Predictions of a model fitted to DFT for real and hypothetical materials

AlRhO4 (P-421m) by ML-hybrid DFT (HSE06) -> net magnetic moment 0.000 μB/atom
Os₂NiSi (Cmmm, no. 65) by ML-r2SCAN+rVV10 -> net magnetic moment 0.000 μB/atom